Surrogate-model predictions

formula	functional	remark	work of separation [J/m^2]
Ag₂SO₄(001) (Fddd) on top of MgMoN₂(0001) (P6₃/mmc)	ML-r2SCAN+rVV10	-	1.89
Sr₂Nb₅O₉(001) (P4/mmm) on top of CuSbS₂(001) (Pnma)	ML-r2SCAN+rVV10	this method failed a lab check: work of separation	1.25